The room-temperature ML-estimated lattice constant a of cubic InPd$_2$Li (Fm$\bar{3}$m) comes to 5.99 ångströms.